Approximate values from a learned model for materials that may not exist (not first-principles results).

formula; symmetry; theory; remark; estimated VBM–CBM gap [eV]
LaNiPdZn2; P4/nmm, no. 129; ML-r2SCAN; -; 0.0
Pr6Ta3As6P4S18; Cm, no. 8; ML-r2SCAN+rVV10; 4f levels left out; 0.0